Machine-learning estimates, not calculations

Formula	Theory	Remark	Result
BeO(10-10) (P6_3mc) on an AlP(110) (F-43m) substrate	estimated r2SCAN+rVV10	-	interface separation energy 0.4 J/m2
TiC(100) (Fm-3m) on a TbHg(110) (Pm-3m) substrate	estimated r2SCAN+rVV10	-	interface separation energy 2.4 J/m2
VIr3(110) (Pm-3m) on a NbRh3(110) (Pm-3m) substrate	estimated r2SCAN+rVV10	-	interface separation energy 7.1 J/m2
Au(001)/C49-type TiSi2(111) interface	estimated r2SCAN+rVV10	this method has passed no lab check, and failed one on pairs that react	work of interfacial separation per unit area 2.2 J/m2
NbRu(111) (P4/mmm) on a ScGe(010) (Cmcm) substrate	estimated r2SCAN+rVV10	-	interface separation energy 3.5 J/m2
Ni(100) (Fm-3m) on an Y3TaO7(010) (C222_1) substrate	estimated r2SCAN+rVV10	this method failed a lab check: work of separation	interface separation energy 1.2 J/m2
Cu3Al(100) (Pmmn) on a Ga2O3(0001) (R-3c) substrate	estimated r2SCAN+rVV10	this method failed a lab check: work of separation	interface separation energy 1.8 J/m2
Pm-3m ThRh3(110) on P63/mmc SrCuAs(10-12)	estimated r2SCAN+rVV10	this method failed a lab check: work of separation	interface separation energy 2.7 J/m2
Cu(110) (Fm-3m) on a KLuS2(10-14) (R-3m) substrate	estimated r2SCAN+rVV10	this method failed a lab check: work of separation	interface separation energy 0.9 J/m2
CaHCl(001) (P4/nmm) on a Sb2Se3(100) (Pnma) substrate	estimated r2SCAN+rVV10	-	interface separation energy 0.2 J/m2
I-42d CaGeN2(100) on R-3m KErTe2(10-11)	estimated r2SCAN+rVV10	-	interface separation energy 0.9 J/m2
F-43m CuCl(110) on Fm-3m K2PtCl6(110)	estimated r2SCAN+rVV10	-	interface separation energy 0.2 J/m2